README: all listed values are machine-learned estimates of what the stated method would give and should not be cited as calculations or measurements. Some random noise has been added.

If you need the separation energy per unit area (after relaxation, impurity kept on the side that minimizes the energy) for the Ir(111)-on-α-silicon nitride-type Si3N4(0001) interface carrying 9.6e14 C atoms per square centimetre (remark: not checked against measurements), ML-predicted r2SCAN gives 1.7 J/m².
The ML-predicted r2SCAN relaxed work of separation (impurity left on the energetically preferred surface) for Rh(111) on LiNbO3(11-20) (lithium niobate structure) with 9.8e14 atoms/cm² of F where the two meet (remark: not checked against measurements) is 0.9 J/m2.
Property: relaxed separation work (lower of the values for leaving the impurity on the film or on the substrate); system: the Tl(0001)/W2C(111) (ζ-Fe2N structure) interface with a sheet density of 1.1e15 F atoms per cm² (remark: this method has passed no lab check, and failed one on pairs that react); ML-predicted r2SCAN+rVV10 value: 1.14 J/m2.
ML-predicted HSE06 puts the neutral complex binding energy for Fe at an interstitial site with a single S interstitial as its nearest neighbour in SiGe, ordered as zinc blende (the real alloy is random) at about 1.5 eV.
At the ML-predicted HSE06 level, the complex binding energy (sum of the two neutral formation energies minus that of the neutral pair) for the nearest-neighbour pair of Si occupying one Se site and substitutional Au on the W site in bulk 2H-WSe2 is 1.4 eV.
According to ML-predicted r2SCAN, the dopant segregation energy (positive if the dopant prefers the semiconductor interior to every interface site) for a single Sb atom replacing Si sitting between the La3In (relaxed from COD 1538828) film and the SiGe(110) surface (remark: an idealized interface) equals -1.7 eV.
Question: For the interface between Ag(001) and α-cristobalite-type SiO2(111) containing H impurities at 9.5e14 cm⁻² (remark: this method failed a lab check: a work of adhesion's change between two substrates), what is the impurity-modified work of separation in ML-predicted r2SCAN+rVV10? Answer: 0.6 J/m2.
